Estimates for ideal, clean interfaces

Within ML-predicted r2SCAN+rVV10, Fm-3m Ni(110) on Cmcm YGe3(001) is found to have a work of separation of 3.45 J/m².
Within ML-predicted r2SCAN+rVV10, TbMg (100) on CuGaO₂ (011̄2) (remark: this method failed a lab check: work of separation) is found to have a work of separation of 2.72 J/m².
Within ML-predicted r2SCAN+rVV10, MnAl (001) on PbSe (110) (remark: this method failed a lab check: work of separation) is found to have a work of separation of 1.46 J/m².
Within ML-predicted r2SCAN+rVV10, LaMg₂ (111) on W₂C (101) is found to have a work of separation of 3.32 J/m².
BaMg₂As₂ (101̄1) on BaGeO₃ (001) was studied in ML-predicted r2SCAN+rVV10, where its work of separation equals 0.6 J/m².
Within ML-predicted r2SCAN+rVV10, HfC (100) on cubic TaN (100) is found to have a work of separation of 1.91 J/m².
the CuAu (101)/LaScO₃ (001) interface was studied in ML-predicted r2SCAN+rVV10 (remark: this method failed a lab check: a work of adhesion's change between two substrates), where its work of separation equals 1.06 J/m².
CaMoO₄ (101) on MgSiN₂ (100) was studied in ML-predicted r2SCAN+rVV10, where its work of separation equals 1.12 J/m².